About these data: all values are estimated by a machine-learned model of the named method and are neither calculated nor measured. Some random noise has been added.

For an overlayer of W(110) on TiC(001) with O impurities at 1.3e15 cm⁻² at the buried interface (remark: not checked against measurements), the surrogate DFT-r2SCAN relaxed work of separation (impurity left on the energetically preferred surface) is 0.2 J/m^2.
Going by surrogate DFT-r2SCAN, the relaxed interfacial work of separation for the interface between Rh(111) and Si-terminated La2SiO5(010) containing C at 12.9 atoms per nm² (remark: not checked against measurements) should be 0.48 J/m^2.
Within surrogate r2SCAN+rVV10, the film-substrate work of separation (including relaxation, with the impurity remaining on the surface where it is more stable) for Ni(111) deposited over O at 14.0 atoms per nm² on HfSiO4(100) (remark: this method failed a lab check: a work of adhesion's change between two substrates) comes to about 0.54 J/m^2.
With exchange and correlation described by surrogate DFT-r2SCAN, the work of separation after relaxation for Sb(0001) on TaSi2(10-11) with 12.2 atoms of H per square nanometre where the two meet (remark: not checked against measurements) is 0.0 J/m^2.
Our surrogate r2SCAN+rVV10 estimate of the relaxed work of separation (cost per unit area of detaching the film, with the impurity on the more favourable face) for Sn(100) in contact with Pd2Si(11-21) across an interface containing 1.2e15 H atoms per square centimetre (remark: this method has passed no lab check, and failed one on pairs that react) is 0.83 J/m^2.
Surrogate r2SCAN+rVV10 predicts the work of separation (relaxed, with the impurity staying on whichever surface gives the lower energy) for a layer of RuAl(110) on a substrate of TiC(001) with H at 6.7 atoms per nm² sandwiched between them (remark: this method has passed no lab check, and failed one on pairs that react) to be 2.1 J/m^2.
Method: surrogate DFT-r2SCAN; property: relaxed adhesion energy (work per area to split the interface, minimized over which surface keeps the impurity); structure: Ni(001)/LiTaO3(11-20) with 3/4 ML of Al between film and substrate (remark: not checked against measurements); value: about 1.5 J/m^2.
Q: What is the surrogate r2SCAN+rVV10 interfacial work of separation for Al(111)/Li2O(111) with 0.44 ML of O between film and substrate (remark: this method failed a lab check: a work of adhesion's change between two substrates)? A: about 0.9 J/m^2.
This section concerns the Bi(0001)/MgB-terminated MgB2(10-14) interface after the addition of Mn at an areal density of 7.8 nm^-2 (remark: not checked against measurements), whose relaxed separation energy per unit area in surrogate DFT-r2SCAN is about 1.31 J/m^2.
The surrogate r2SCAN+rVV10 functional places the film-substrate work of separation (including relaxation, with the impurity remaining on the surface where it is more stable) for the Cu(111)/MoSi-terminated Mo3Si(001) boundary decorated with 10.5 atoms of H per square nanometre (remark: this method has passed no lab check, and failed one on pairs that react) at 2.06 J/m^2.
Surrogate r2SCAN+rVV10 | TaN-terminated ε-TaN-structured TaN(11-21) covered first with an amount of N equivalent to 0.40 ML and then with Tl(0001) (remark: this method has passed no lab check, and failed one on pairs that react) | relaxed separation work | about 1.0 J/m^2
